Estimates, from a fitted model

Columns: ML-estimated band gap energy [eV]; ML-estimated highest phonon frequency [cm^-1]; ML-estimated Debye temperature Θ_D [kelvin]; ML-estimated thermal conductivity [W/(cm K)]
Cd<sub>12</sub>W<sub>2</sub>I<sub>9</sub>N<sub>9</sub> is 2.18 749 164 0.014
Li<sub>3.4</sub>Fe<sub>1.6</sub>TeO<sub>6</sub> is 2.39 769 427 0.021
RbDyHg<sub>0.75</sub>Zn<sub>0.25</sub>Te<sub>3</sub> is 1.60 179 141 0.0055
Cs<sub>2</sub>NaPbI<sub>6</sub> [Fm-3m] is 2.26 138 108 0.0030
Yb(SbO<sub>2</sub>)<sub>2</sub> is 2.37 708 263 0.023
Fe0.1Ga0.9F3 is 5.03 653 431 0.052
Al1.92CdIr0.08S4 is 3.57 452 307 0.022
NaNdO<sub>2</sub> is 5.09 447 401 0.036
Na<sub>0.9</sub>Li<sub>0.1</sub>NbO<sub>3</sub> is 3.47 865 490 0.025
Fe3Al2O6 is 2.61 726 572 0.050
CsCe<sub>2</sub>AgRu<sub>3</sub>Se<sub>10</sub> is 0.53 279 187 0.010
BaDyMg2H7 is 2.74 1294 420 0.029
ZnGa<sub>4</sub>Ag<sub>2</sub>Sn<sub>2</sub>Se<sub>11</sub> is 1.70 272 206 0.0071
Si<sub>0.01</sub>Ge<sub>0.99</sub>Se is 1.19 255 220 0.017
PrNbO<sub>4</sub> (praseodymium orthoniobate) is 4.52 808 391 0.028
EuLiS<sub>2</sub> is 1.80 310 284 0.028